Learned estimates of DFT results for known or invented materials (not first-principles results):

[ML-hybrid DFT (HSE06)] YF3(010) (space group No. 62), from the bulk band edges: valence band maximum below the vacuum level = 10.65 eV
[ML-DFT (r2SCAN)] HoBi2O4Cl (space group P4/mmm), (102) surface, from the bulk band edges (remark: 4f levels left out): valence band maximum below the vacuum level = 5.99 eV
[ML-r²SCAN+U] Cr3Si2O8 (space group P21/c), (101) surface, from the bulk band edges: valence band maximum below the vacuum level = 5.61 eV
[ML-r²SCAN+rVV10] KDyTe2(0001) (space group No. 166), from the bulk band edges (remark: 4f levels left out): valence band maximum below the vacuum level = 1.94 eV
[ML-r²SCAN+rVV10] K2CeY2Zr2Si2O12 (space group P-1), (010) surface, from the bulk band edges: valence band maximum below the vacuum level = 2.57 eV
[ML-hybrid DFT (HSE06)] C17H14Cl2O4(12-1) (space group No. 2), from the bulk band edges: valence band maximum below the vacuum level = 6.23 eV
[ML-hybrid DFT (HSE06)] La2CdS4(11-20) (space group No. 185), from the bulk band edges: valence band maximum below the vacuum level = 5.98 eV
[ML-hybrid DFT (HSE06)] Sr2Hf3Se8(110) (space group No. 12), from the bulk band edges: valence band maximum below the vacuum level = 5.82 eV
[ML-hybrid DFT (HSE06)] RbBaHP3O10(10-1) (space group No. 15), from the bulk band edges: valence band maximum below the vacuum level = 8.70 eV
[ML-hybrid DFT (HSE06)] Na2USnSe4(001) (space group No. 10), from the bulk band edges: valence band maximum below the vacuum level = 3.89 eV
[ML-DFT (r2SCAN)] La3InO6(14-50) (space group No. 148), from the bulk band edges: valence band maximum below the vacuum level = 4.80 eV
[ML-hybrid DFT (HSE06)] Ba5MgO6 (space group C2/m), (131) surface, from the bulk band edges: valence band maximum below the vacuum level = 3.72 eV
[ML-hybrid DFT (HSE06)] In3ScTe4(111) (space group No. 215), from the bulk band edges: valence band maximum below the vacuum level = 4.89 eV
[ML-hybrid DFT (HSE06)] Li3OI(310) (space group No. 221), from the bulk band edges: valence band maximum below the vacuum level = 5.99 eV
[ML-hybrid DFT (HSE06)] LuMoO3(0001) (space group No. 182), from the bulk band edges: valence band maximum below the vacuum level = 4.27 eV
[ML-hybrid DFT (HSE06)] K3Ba2UTe6(001) (space group No. 12), from the bulk band edges: valence band maximum below the vacuum level = 3.77 eV
[ML-r²SCAN+rVV10] Ag2AtF·H2O(10-1) (space group No. 4), from the bulk band edges: valence band maximum below the vacuum level = 5.30 eV
[ML-hybrid DFT (HSE06)] Zr4O6(OH)4·H2O (space group Cc), (010) surface, from the bulk band edges: valence band maximum below the vacuum level = 7.48 eV
[ML-r²SCAN+rVV10] InPO2S2(011) (space group No. 2), from the bulk band edges: valence band maximum below the vacuum level = 6.99 eV
[ML-hybrid DFT (HSE06)] S2O5(001) (space group No. 4), from the bulk band edges: valence band maximum below the vacuum level = 9.36 eV
[ML-r²SCAN+rVV10] RaHClO(102) (space group No. 111), from the bulk band edges: valence band maximum below the vacuum level = 6.11 eV
[ML-hybrid DFT (HSE06)] NaFeO2(11-20) (space group No. 166), from the bulk band edges: valence band maximum below the vacuum level = 5.33 eV
[ML-DFT (r2SCAN)] Ga2GeSe5(110) (space group No. 58), from the bulk band edges: valence band maximum below the vacuum level = 6.31 eV
[ML-DFT (r2SCAN)] Sc5Sb3O12(110) (space group No. 217), from the bulk band edges: valence band maximum below the vacuum level = 5.80 eV
[ML-hybrid DFT (HSE06)] LiZnAs(100) (space group No. 216), from the bulk band edges: valence band maximum below the vacuum level = 3.97 eV
[ML-hybrid DFT (HSE06)] MgNi2O3(101) (space group No. 71), from the bulk band edges: valence band maximum below the vacuum level = 5.69 eV
[ML-DFT (r2SCAN)] LiZnAlS3 (space group Cmc21), (011) surface, from the bulk band edges: valence band maximum below the vacuum level = 6.72 eV
[ML-DFT (r2SCAN)] Sr2CaSn2O7(201) (space group No. 113), from the bulk band edges: valence band maximum below the vacuum level = 5.75 eV
[ML-DFT (r2SCAN)] Hf2Sc2GaFeO10(010) (space group No. 2), from the bulk band edges: valence band maximum below the vacuum level = 6.79 eV
[ML-hybrid DFT (HSE06)] Sm2As4O13(010) (space group No. 20), from the bulk band edges (remark: 4f levels left out): valence band maximum below the vacuum level = 10.09 eV
[ML-hybrid DFT (HSE06)] NbAsO4(101) (space group No. 62), from the bulk band edges: valence band maximum below the vacuum level = 7.95 eV
[ML-hybrid DFT (HSE06)] K3Er2RhS6(001) (space group No. 12), from the bulk band edges (remark: 4f levels left out): valence band maximum below the vacuum level = 2.38 eV